Estimates, from a fitted model

Columns: ML-estimated heat conductivity [W/(m K)]; ML-estimated volume per atom [Å³]; ML-estimated formation enthalpy [eV/atom]
Ba3SiTe5 = 0.72 37.2 -1.41
Fe$_2$S$_3$ = 5.1 15.86 -0.54
Mg$_{0.999}$Er$_{0.001}$MoO$_4$ [C2/m, #12] = 2.53 13.49 -2.43
CsHf$_6$BI$_{14}$ = 0.61 34.6 -1.03
GdCuSeO = 2.04 16.81 -2.16
MnPd$_4$S$_8$ = 8.2 19.18 -0.37
NiO$_{0.98}$S$_{0.02}$ = 22.3 9.15 -1.25
Ca2YbMgBe2Bi4 = 1.58 26.4 -0.54